# A fitted model's guesses

[ML-DFT (r2SCAN)] cubic K2YReO6(100) surface (Fm-3m): E_vac − E_VBM = 4.28 eV
[ML-DFT (r2SCAN)] Sc4Co2GaGe (P4/mmm), (211) surface: vacuum work function = 3.51 eV